Estimates, from a fitted model

# ML-estimated highest optical mode frequency [cm⁻¹]; ML-estimated formation enthalpy [eV per atom]; ML-estimated Debye temperature Θ_D [K]; ML-estimated modulus of compression [gigapascals]
Ho₀.₀₂Gd₀.₉₈S₀.₉₉O₀.₀₀₆: 276 -2.31 270 100
RbLa: 107 0.10 100 8
ZnK₂GeS₄: 423 -1.10 250 26
rhombohedral KSn₂As₃O₁₁.₉₅S₀.₀₅ (R-3, No. 148): 1013 -1.70 370 55
CsNaMoO₄: 909 -2.21 240 28
Cu2RuSe4: 284 -0.28 210 43
Co₂MnMoO₆: 775 -1.76 390 120
K6Ti3AgF19: 664 -3.30 290 34
La0.9Y0.1H3: 1564 -0.61 400 68
SrSn₀.₆₂Ir₀.₃₈O₃: 734 -2.29 370 160
BaIr₀.₂Pt₀.₈O₃: 685 -1.78 260 100
GdAgO₂: 583 -2.42 260 110
La3Nb2Co6Se15: 291 -1.01 250 64
KOCP: 1940 -0.88 230 16
monoclinic Co₀.₁₅Ni₁.₈₅As₂O₇ (C2/m, No. 12): 932 -1.43 480 120
Rb₆K₃BiLu₃Cl₂₁: 290 -2.21 170 17